| compound | space group | system | functional | remark | result |
|---|---|---|---|---|---|
| orthorhombic B<sub>3</sub>NbO<sub>7</sub> | C222<sub>1</sub> | neutral boron vacancy, B-rich conditions | ML-r²SCAN | - | defect formation energy 8.98 eV |
| YPO4 | P-62m | (0001) surface | ML-r²SCAN | - | ionization potential 5.98 eV |
| K2PtH4 | P42/mnm | - | ML-r²SCAN | - | bulk modulus 17.6 GPa |
| Zr2Ni on AlGaAs2(110) | - | - | ML-r²SCAN | - | areal energy density of the interface -0.21 J/m² |
| tetragonal ZnBe<sub>2</sub>Ni<sub>4</sub> | I4mm | - | ML-r²SCAN | - | G-modulus 93 GPa |
| cubic AlRuMnZr | F-43m | - | ML-r²SCAN | - | E<sub>f</sub> -0.49 eV/atom |
| tetragonal Ga<sub>3</sub>Ni<sub>4</sub>Ta | I4/mmm | - | ML-PBEsol | - | bulk modulus 194 GPa |
| Ge<sub>0.78125</sub>Si<sub>0.21875</sub>/Ge<sub>0.5</sub>Si<sub>0.5</sub> interface, pseudomorphic on Si<sub>0.25</sub>Ge<sub>0.75</sub>(001) | - | - | ML-HSE06 with spin–orbit coupling | this method failed a lab check | E<sub>v</sub>(first layer) - E<sub>v</sub>(second layer) 0.19 eV |
| rhombohedral Bi(0001)/trigonal Ge<sub>2</sub>Sb<sub>2</sub>Te<sub>5</sub>(0001) stack | - | - | ML-r²SCAN+rVV10 with HSE06 band edges | this method failed a lab check | E<sub>c</sub> − E<sub>F</sub> at the interface -0.09 eV |
| KCl(001) with an Y(0001) overlayer | - | - | ML-r²SCAN+rVV10 with HSE06 band edges | - | E<sub>c</sub> − E<sub>F</sub> at the interface 1.15 eV |
| Rb2SnBrCl5 | I4mm | - | ML-r²SCAN+rVV10, without spin-orbit coupling, over all directions | - | CBM effective mass 0.52 m_0 |
| GaAs–a-Al<sub>0.6</sub>Zr<sub>0.4</sub>O<sub>1.46</sub>N<sub>0.16</sub> interface | - | - | ML-r²SCAN with hybrid band edges | a learned potential made the glass; this method failed a lab check | E<sub>c</sub>(insulator) - E<sub>c</sub>(semiconductor) 1.80 eV |
| glassy In–Zn–Hf–Ga–O (24.9 at.% In, 9.4 at.% Zn, 4.9 at.% Hf, 1.6 at.% Ga and 59.1 at.% O) | - | - | ML-r²SCAN+rVV10 | a learned potential made the glass | tensile modulus 110 GPa |
| LaSc<sub>0.75</sub>Ga<sub>0.25</sub>O<sub>3</sub>/BiScO<sub>3</sub> interface, pseudomorphic on PbHfO<sub>3</sub>(001) | - | - | an ML model of a dielectric-dependent hybrid with spin–orbit coupling | this method failed a lab check | E<sub>v</sub>(first layer) - E<sub>v</sub>(second layer) -0.79 eV |
| Y3Pd4In7 | C2/m | (010) surface | ML-r²SCAN+rVV10 | - | E<sub>vac</sub> − E<sub>F</sub> 4.14 eV |
| CdS0.75Te0.25/GaAs0.5625P0.4375 on In0.75Ga0.25P(001) | - | - | ML-HSE06 with spin–orbit coupling | this method failed a lab check | E<sub>c</sub>(second layer) - E<sub>c</sub>(first layer) 0.58 eV |
| glassy Si–Mg–Y–B–O–N (22.4 at.% Si, 7.5 at.% Mg, 7 at.% Y, 7 at.% B, 21.3 at.% O and 34.7 at.% N) | - | - | ML-r²SCAN+rVV10 | a learned potential made the glass | mass density (ρ) 3.26 g cm⁻³ |
| triclinic TiCdO<sub>3</sub>·5H<sub>2</sub>O | P1 | - | ML-r²SCAN+rVV10 | - | G-modulus 17.3 GPa |
| MgNiF5 | P21/c | F migration by the interstitial mechanism, charge: -1, path: the easiest | ML-HSE06 on a learned potential's paths | - | activation barrier for hopping 0.43 eV |
| tetragonal Co<sub>4</sub>Cu<sub>9</sub>La | I4/mcm | - | ML-r²SCAN | - | predicted band gap E<sub>g</sub> 0.00 eV |
| SnSe | P63/mmc | (10-11) surface | ML-r²SCAN | - | E<sub>vac</sub> − E<sub>F</sub> 4.10 eV |
| tetragonal WScAs<sub>3</sub> | I4/mmm | - | ML-r²SCAN, from the Fermi surface | - | average plasma frequency 4.50 eV |
| Ga<sub>0.5</sub>In<sub>0.5</sub>P/MgS interface, pseudomorphic on GaAs(001) | - | - | ML-HSE06 with spin–orbit coupling | this method failed a lab check | E<sub>c</sub>(second layer) - E<sub>c</sub>(first layer) 0.45 eV |
| monoclinic Zr<sub>8</sub>O<sub>3</sub>N (10-1) surface | P2/m | - | ML-r²SCAN | - | γ<sub>surf</sub> 1.94 J/m² |